Machine-learning estimates, not calculations

When a film of Y₃TaO₇(110) [C222₁] on BeSe(111)A [F-43m] is calculated with ML-estimated r2SCAN+rVV10, the work of separation is 1.9 J/m². We ran ML-estimated r2SCAN+rVV10 on Ca(001)/B-type pentoxide-type Nb₂O₅(110) (remark: this method failed a lab check: a work of adhesion's change between two substrates) and found that its work of separation is 2.3 J/m². We ran ML-estimated r2SCAN+rVV10 on a film of Nb₂B₃(111) [Cmcm] on Li(110) [Im-3m] and found that its work of separation is 2.3 J/m². We ran ML-estimated r2SCAN+rVV10 on R-3m RbDyS2(10-11) on Fm-3m Ar(111) and found that its work of separation is 0.1 J/m². We ran ML-estimated r2SCAN+rVV10 on a film of Ni₂Si(100) [Pnma] on FeSe₂(010) [Pnnm] (remark: this method failed a lab check: work of separation) and found that its work of separation is 2 J/m². We ran ML-estimated r2SCAN+rVV10 on Pm-3m ZrRh3(110) on P6/mmm TiB2(10-12) and found that its work of separation is 4.9 J/m². We ran ML-estimated r2SCAN+rVV10 on Pm-3m Na3OCl(110) on Pa-3 ZnSe2(110) and found that its work of separation is 1 J/m². We ran ML-estimated r2SCAN+rVV10 on a film of TaB₂(10-12) [P6/mmm] on ZrS₂(0001) [P-3m1] (remark: this method failed a lab check: work of separation) and found that its work of separation is 1.3 J/m².